Surrogate-model predictions

compound	symmetry	system	method	remark	result
beta-Ga2O3	C2/m	C on Ga's site next to S on O's site	ML-predicted hybrid DFT (HSE06)	shallow levels aren't counted	trap level E_t − E_v (3+/+) 1.48 eV
zinc blende GaP	F4̄3m	interstitial N diffusion, -1 charge state	surrogate DFT (r2SCAN)	-	migration barrier 1.49 eV
diamond cubic Si	-	Se–F complex (Se(Si)–Fᵢ)	estimated hybrid DFT (HSE06)	-	E_bind (energy released on pairing) for (Se(Si)-Fᵢ)× formed from Se(Si)• + Fᵢ′ 1.09 eV
alpha-quartz SiO₂	-	C–N complex (C(Si)–Nᵢ)	ML-hybrid DFT (HSE06)	-	E_bind (energy released on pairing) for (C(Si)-Nᵢ)•• formed from C(Si)• + Nᵢ• 1.79 eV
diamond-cubic C	Fd3̄m	interstitial Cr diffusion, +1 charge state	ML-estimated DFT (r2SCAN)	-	migration barrier 1.92 eV
tetragonal GeO₂	-	I–N complex (I(O)–N(O))	surrogate hybrid DFT (HSE06)	-	E_bind (energy released on pairing) for (I(O)-N(O))•• formed from I(O)•• + N(O)× 1.07 eV
θ-Al₂O₃	C2/m	interstitial C diffusion, +4 charge state	ML-hybrid DFT (HSE06)	-	migration barrier 1.71 eV
Hf1 O4 Si1	I4₁/amd	Br–C complex (Br(O)–C(Hf))	ML-estimated hybrid DFT (HSE06)	-	E_bind (energy released on pairing) for (Br(O)-C(Hf))•• formed from Br(O)• + C(Hf)• 1.68 eV
Ge	Fd-3m	Ti migration by the vacancy mechanism, diamond-cubic, on Ge's site, paired with a vacancy of Ge, charge +1	ML-hybrid DFT (HSE06)	-	migration barrier 1.39 eV
BeO	P63mc	La migration by the vacancy mechanism, wurtzite, on Be's site, paired with a vacancy of Be, charge -1	ML-DFT (r2SCAN)	-	migration barrier 2.65 eV
CaF2	Fm-3m	Na on Ca's site next to Ni on Ca's site	ML-hybrid DFT (HSE06)	shallow levels aren't counted	trap depth E_c − E_t (+/0) 8.27 eV
La2O3	P-3m1	Br migration by the vacancy mechanism, hexagonal, on O's site, paired with a vacancy of O, charge +1	surrogate hybrid DFT (HSE06)	-	migration barrier 2.86 eV
4H-SiC	P6₃mc	In–vacancy complex (In(C)–Vac(C))	ML-estimated hybrid DFT (HSE06)	-	E_bind (energy released on pairing) for (In(C)-Vac(C))• formed from In(C)′ + Vac(C)•• 2.9 eV
rutile SnO2	P42/mnm	C on Sn's site next to Ga on Sn's site	ML-predicted hybrid DFT (HSE06)	shallow levels aren't counted	trap level E_t − E_v (+/0) 0.66 eV
monoclinic HfO2	P21/c	N on O's site next to a vacancy of Hf	surrogate hybrid DFT (HSE06)	-	E_bind (energy released on pairing) for (N(O)-Vac(Hf))′′′′′ formed from N(O)′ + Vac(Hf)′′′′ -1.02 eV
zinc-blende GaAs	F-43m	interstitial Be next to interstitial Mn	ML-hybrid DFT (HSE06)	shallow levels aren't counted	trap level E_t − E_v (+/0) 1.05 eV
wurtzite GaN	P6₃mc	vacancy–C complex (Vac(Ga)–Cᵢ)	estimated hybrid DFT (HSE06)	-	E_bind (energy released on pairing) for (Vac(Ga)-Cᵢ)• formed from Vac(Ga)× + Cᵢ• 5.11 eV
zinc-blende InP	F-43m	Cd on In's site next to K on In's site	ML-predicted hybrid DFT (HSE06)	-	E_bind (energy released on pairing) for n-type limit, E_F = E_c -0.54 eV
CdTe	F-43m	P migration by the interstitial mechanism, zinc-blende, charge +5	ML-DFT (r2SCAN)	-	migration barrier 1.78 eV
Ga1 In1 O4 Zn1	P2/m	La–Zr complex (La(Zn)–Zr(Zn)), an ordered alloy	ML-estimated hybrid DFT (HSE06)	-	E_bind (energy released on pairing) for p-type limit, E_F = E_v -0.41 eV
monoclinic ZrO₂	P2₁/c	interstitial Cd diffusion, neutral	ML-estimated DFT (r2SCAN)	-	migration barrier 2.09 eV
cuprite Cu₂O	-	Ba–Ni complex (Ba(Cu)–Niᵢ)	ML-hybrid DFT (HSE06)	shallow levels aren't counted	trap level E_t − E_v (2+/+) 0.27 eV
fcc Rh	Fm3̄m	vanadium–vacancy pair moving on the Rh sublattice	ML-estimated DFT (r2SCAN)	-	migration barrier 1.69 eV
wurtzite AlN	-	B–Lu complex (B(Al)–Lu(Al))	ML-estimated hybrid DFT (HSE06)	-	E_bind (energy released on pairing) for neutral pair from neutral constituents 0.31 eV
N2 O1 Si2	Cmc2₁	Cl–F complex (Cl(O)–F(O))	ML-predicted hybrid DFT (HSE06)	-	E_bind (energy released on pairing) for neutral pair from neutral constituents 2.86 eV
zinc blende BN	F4̄3m	interstitial Ru diffusion, neutral	ML-predicted DFT (r2SCAN)	-	migration barrier 1.64 eV
bixbyite In₂O₃	-	S–Sc complex (S(O)–Sc(In))	estimated hybrid DFT (HSE06)	-	E_bind (energy released on pairing) for (S(O)-Sc(In))•••••• formed from S(O)•••••• + Sc(In)× 0.42 eV
zinc-blende ZnS	F-43m	interstitial F next to interstitial vanadium (V, which isn't a vacancy)	ML-predicted hybrid DFT (HSE06)	shallow levels aren't counted	trap level E_t − E_v (0/-) 3.31 eV
Y2O3	Ia-3	Si migration by the interstitial mechanism, bixbyite, charge +2	surrogate DFT (r2SCAN)	-	migration barrier 1.51 eV
rhombohedral LaAlO₃	R3̄c	Ge–W complex (Ge(La)–W(La))	ML-predicted hybrid DFT (HSE06)	-	E_bind (energy released on pairing) for (Ge(La)-W(La))••• formed from Ge(La)• + W(La)•• 0.3 eV
TiO2	I41/amd	As migration by the interstitial mechanism, anatase, charge +3	ML-predicted DFT (r2SCAN)	-	migration barrier 1.45 eV